compound; symmetry; functional; remark; highest Γ-point phonon frequency [cm⁻¹]
RbAs(TaO4)2; P-3; ML-r2SCAN; without LO-TO splitting; 954
BaRaCo9O14; I-4m2; ML-r2SCAN+U; without LO-TO splitting; 694
monoclinic ZnTe₂F₁₀; C2/m; ML-r2SCAN+rVV10; without LO-TO splitting; 631
triclinic Al₂Si₇C₇N₂; P1̄; ML-r2SCAN; without LO-TO splitting; 953